README: all listed values are machine-learned estimates of what the stated method would give and should not be cited as calculations or measurements. Some random noise has been added.

The ML-predicted HSE06 pair binding energy (neutral charge states, negative if unbound) for an extra Ta atom between lattice sites adjacent to the vanadium interstitial in zinc-blende CdTe is 2.9 eV.
Note on one La atom in place of a host Al atom and the Ti_i defect on neighbouring sites in α-Al2O3 (remark: all defects neutral): defect-defect binding energy with ML-predicted HSE06 is 0.86 eV.
Evaluating the pair binding energy for the Ni_i defect in the first coordination shell of substitutional Se on the N site in wurtzite GaN (remark: all defects neutral) with ML-predicted HSE06 gives 1.1 eV.
The ML-predicted HSE06 result for the binding energy (neutral pair relative to its separate neutral parts, positive if bound) of GaN containing the O interstitial and Co at an interstitial site as nearest neighbours is 3.3 eV.
ML-predicted HSE06 predicts the neutral binding energy (referenced to the two isolated neutral defects, positive if pairing is favoured) for C with Be at a site normally held by C sitting right next to Ge occupying one C site to be 2.2 eV.
Within the ML-predicted HSE06 approximation, the pair stabilization energy (energy saved by combining two neutral defects into a neutral complex) for a complex of one Zn atom in an interstitial position and C substituting for Hf at nearest-neighbour separation in HfSiO4 (I41/amd) takes the value 4.1 eV.
The table lists the ML-predicted HSE06 pair binding strength (energy by which the neutral pair lies below its separate neutral constituents) for a vacant Ce site directly beside one Sr atom in place of a host Ce atom in CeO2 (Fm-3m) as about -0.53 eV.
The ML-predicted HSE06 value of the neutral-pair binding energy for the first-neighbour pair formed by Si substituting for W and substitutional Ta on the W site in bulk 2H-WSe2 is -0.2 eV.
For interstitial Cu in the first coordination shell of Nb on the Ge sublattice in GeO2 (P42/mnm), the pair dissociation energy (energy needed to split the neutral pair into isolated neutral defects) at the ML-predicted HSE06 level of theory is about 0.6 eV.
This section concerns the Na interstitial next to the O_As substitutional defect in zinc-blende GaAs, whose binding energy (separated minus paired, all defects neutral) in ML-predicted HSE06 is about 0.98 eV.
ML-predicted HSE06 predicts the neutral binding energy (referenced to the two isolated neutral defects, positive if pairing is favoured) for a complex of a single Sb vacancy and one C atom in place of a host Ga atom at nearest-neighbour separation in GaSb (F-43m) to be 0.98 eV.
For reference, the ML-predicted HSE06 binding energy (cost of moving the two defects far apart, all species neutral) for Si occupying one Zn site adjacent to the Ta_In substitutional defect in crystalline InGaZnO4, with Ga and Zn ordered in rows is -1.25 eV.
